Machine-learning estimates, not calculations

rhombohedral KErS₂(101̄4)/rhombohedral RbLuS₂(101̄4) by estimated r²SCAN+rVV10 → W_sep 1.1 J m-2
cubic Ni₃Si(110)/rhombohedral Ni₃C(011̄2) by estimated r²SCAN+rVV10 → W_sep 4.6 J m-2